Estimates for ideal, clean interfaces

ML-predicted r2SCAN+rVV10 gives the CsCl-type PrHg(111)/trigonal SiO$_2$(10-10) interface (remark: this method failed a lab check: work of separation) a work of separation (WoS) of 2.95 J/m2.
ML-predicted r2SCAN+rVV10 gives the cubic HfB$_{12}$(100)/WC-type MoP(10-10) interface a work of separation (WoS) of 2.8 J/m2.
ML-predicted r2SCAN+rVV10 gives the cubic SrHg(111)/TiSi2-type RuAl$_2$(001) interface (remark: this method failed a lab check: work of separation) a work of separation (WoS) of 1.93 J/m2.
ML-predicted r2SCAN+rVV10 gives the cubic Mo$_3$Si(100)/HfO$_2$(001) [Pbca] interface (remark: this method failed a lab check: work of separation) a work of separation (WoS) of 2.22 J/m2.
ML-predicted r2SCAN+rVV10 predicts that the antifluorite K$_2$Te(111)/ferroelectric orthorhombic ZrO$_2$(210) interface has a work of separation (WoS) of 0.83 J/m2.
ML-predicted r2SCAN+rVV10 predicts that I-4 Ni3P(110) on R-3m KDyS2(10-14) (remark: this method failed a lab check: work of separation) has a work of separation (WoS) of 1.04 J/m2.
ML-predicted r2SCAN+rVV10 gives the orthorhombic VB(010)/rock-salt KI(110) interface (remark: this method failed a lab check: work of separation) a work of separation (WoS) of 0.61 J/m2.
ML-predicted r2SCAN+rVV10 predicts that the α-B$_6$O(10-11)/SnSe(010) [Cmcm] interface has a work of separation (WoS) of 1.67 J/m2.
ML-predicted r2SCAN+rVV10 predicts that the KTaO$_3$(110) (cubic perovskite type)/In(101) interface (remark: this method failed a lab check: a work of adhesion's change between two substrates) has an interfacial cleavage energy of 0.62 J/m2.
ML-predicted r2SCAN+rVV10 predicts that Pnma BaSi2O5(100) on P-3m1 BaMg2As2(0001) has a work of separation (WoS) of 0.69 J/m2.
ML-predicted r2SCAN+rVV10 predicts that RuAl(110) on PbF2(111) (fluorite structure) (remark: this method failed a lab check: a work of adhesion's change between two substrates) has an interfacial cleavage energy of 0.98 J/m2.
ML-predicted r2SCAN+rVV10 gives the V-ended VB$_2$(0001) (aluminium diboride type)/Al$_3$Sc(111) interface (remark: this method has passed no lab check, and failed one on pairs that react) an interfacial cleavage energy of 4.12 J/m2.
ML-predicted r2SCAN+rVV10 predicts that P-6m2 WC(11-20) on Immm LiC(101) (remark: this method failed a lab check: work of separation) has a work of separation (WoS) of 1.76 J/m2.
ML-predicted r2SCAN+rVV10 gives the hexagonal MoTe$_2$(0001)/tetragonal InGaAs$_2$(001) [zincblende (100)] interface a work of separation (WoS) of 0.31 J/m2.
ML-predicted r2SCAN+rVV10 gives the tetragonal NbP(101)/hexagonal InGaO$_3$(10-10) interface (remark: this method failed a lab check: work of separation) a work of separation (WoS) of 1.76 J/m2.
ML-predicted r2SCAN+rVV10 gives the bcc V(110)/orthorhombic Sr$_2$In$_2$O$_5$(100) interface (remark: this method failed a lab check: work of separation) a work of separation (WoS) of 4.04 J/m2.
ML-predicted r2SCAN+rVV10 predicts that the hexagonal TaSi$_2$(0001)/hexagonal Hf(0001) interface has a work of separation (WoS) of 4.57 J/m2.
ML-predicted r2SCAN+rVV10 gives the cubic ScSb(100)/monoclinic SrBi$_2$O$_4$(100) interface (remark: this method failed a lab check: work of separation) a work of separation (WoS) of 0.57 J/m2.
ML-predicted r2SCAN+rVV10 predicts that the rock-salt PaN(111)/cubic BeS(111)B interface (remark: this method failed a lab check: work of separation) has a work of separation (WoS) of 2.18 J/m2.
ML-predicted r2SCAN+rVV10 gives the cubic RuAl(100)/hexagonal MoSe$_2$(0001) interface (remark: this method failed a lab check: work of separation) a work of separation (WoS) of 2.02 J/m2.
ML-predicted r2SCAN+rVV10 gives the orthorhombic Pd$_3$Te$_2$(110)/bcc W(110) interface a work of separation (WoS) of 3.83 J/m2.
ML-predicted r2SCAN+rVV10 predicts that the tetragonal W$_5$Si$_3$(110)/delafossite PtCoO$_2$(0001) interface has a work of separation (WoS) of 6.53 J/m2.
ML-predicted r2SCAN+rVV10 gives the LaGaO$_3$(010) (orthorhombic perovskite type)/Cd(0001) interface (remark: this method failed a lab check: a work of adhesion's change between two substrates) an interfacial cleavage energy of 1.26 J/m2.
ML-predicted r2SCAN+rVV10 gives the cubic RuAl(111)/orthorhombic PtSi(011) interface a work of separation (WoS) of 4.82 J/m2.